However they are worded, all statements below give machine-learned estimates of the named method's results, not calculations or measurements. Some random noise has been added.

This section concerns the S(Sb)-N(i) associate in zinc-blende gallium antimonide, whose pairing energy (neutral defects, positive if bound) in ML-predicted HSE06 is 1.50 eV.
For a vacancy of Sc next to interstitial Mo in cubic Sc2O3 (Ia-3), we find the ML-predicted HSE06 binding energy for neutral pair from neutral constituents (positive means attraction) to be about 10.3 eV.
We report the ML-predicted HSE06 E_b for neutral defects (> 0 is attractive) for the N_i-Ni_Ga complex in Ga1 Sb1 as 1.4 eV.
This section concerns the Bᵢ-Co_Ti associate in antiferrodistortive STO, whose binding energy (neutral pair from neutral constituents, energy released on pairing) in ML-predicted HSE06 is about 4.0 eV.
Property: complex binding energy (positive means attraction) for neutral defects; system: Bi on Te's site next to Pt on Zn's site in ZnTe (F-43m); ML-predicted HSE06 value: 2.4 eV.
The binding energy (neutral pair relative to its separate neutral parts, positive if bound) obtained with ML-predicted HSE06 for one Bi atom in place of a host Mo atom immediately neighbouring the C_Mo substitutional defect in 1L-MoS2 is 1.5 eV.
In the case of interstitial Ag next to interstitial O in C (Fd-3m), the binding energy E_b (neutral pair from neutral constituents, positive = bound) from ML-predicted HSE06 is 4.7 eV.
We report the ML-predicted HSE06 binding energy (positive if they attract) (between neutral defects) for interstitial Ag next to interstitial H in cubic Y2O3 (Ia-3) as 1.2 eV.
ML-predicted HSE06 binding energy (positive if they attract) (between neutral defects) for Moᵢ-Ag(Sn) in rutile SnO₂: about 5.52 eV.
The entry for a C_In-P_O pair in cubic In2O3 records the ML-predicted HSE06 pair binding energy (> 0 is attractive) for neutral defects as about 2.44 eV.
In the ML-predicted HSE06 description of the manganese–carbon complex (Mn_i–C_i) in A-lanthanum oxide, the E_bind (neutral pair from neutral constituents, energy cost of separating the pair) is 4.47 eV.
Modelling the platinum interstitial neighboring an arsenic substitutional on selenium in cubic SeZn with ML-predicted HSE06, one finds that the binding energy (positive if they attract) (between neutral defects) is 2.3 eV.
For the sodium–titanium complex (Na(i)–Ti(La)) in rhombohedral lanthanum aluminium oxide, the binding energy of the complex for neutral pair from neutral constituents (> 0 is attractive) at the ML-predicted HSE06 level of theory is 3.1 eV.
Our ML-predicted HSE06 estimate of the binding energy (positive if they attract) (between neutral defects) for lanthanum on the zirconium site next to indium on the zirconium site (La_Zr–In_Zr) in zirconium silicate (I4₁/amd) is 0.1 eV.
The short answer is that the ML-predicted HSE06 binding energy (positive means attraction) for neutral pair from neutral constituents for a complex of a palladium interstitial defect and magnesium at the indium position (Pdᵢ–Mg_In) in CuAu-I ordered InGaAs₂ (P4̄m2, tetragonal, modeled as an ordered alloy) is 0.95 eV.
